Estimated by a model fitted to DFT

At the estimated HSE06 level, the nearest-neighbour configuration of O substituting for C and the N_Si substitutional defect in 4H-SiC (remark: shallow levels aren't counted) shows a 0/-1 ionization level above the VBM of 2.92 eV. At the estimated HSE06 level, the Sc_B substitutional defect with interstitial F as its nearest neighbour in bulk hexagonal BN (remark: shallow levels aren't counted) shows a location of ε(0/-1) above the valence band edge of 1.53 eV.